Surrogate-model predictions

[estimated HSE06 hybrid DFT] CuAu-I ordered In₀.₅Ga₀.₅As, S incorporated on the As sublattice paired with Sc incorporated on the Ga sublattice (S_As–Sc_Ga), an ordered alloy: association energy (positive = bound) for S_As (q = +1) + Sc_Ga (q = 0) → (S_As-Sc_Ga) (q = +1) = 0.24 eV
[ML-estimated HSE06 hybrid DFT] alpha-quartz silica, Zn incorporated on the Si sublattice paired with a Cr interstitial (Zn_Si–Crᵢ): association energy (positive = bound) for E_F at midgap = 3.06 eV
[ML-HSE06 hybrid DFT] rutile tin dioxide, Ga incorporated on the O sublattice paired with Ti incorporated on the Sn sublattice (Ga_O–Ti_Sn): association energy (positive = bound) for neutral pair from neutral constituents = 0.68 eV
[surrogate HSE06 hybrid DFT] beta-silicon nitride, Ga incorporated on the Si sublattice paired with Ge incorporated on the Si sublattice (Ga_Si–Ge_Si): association energy (positive = bound) for E_F at the VBM = -0.02 eV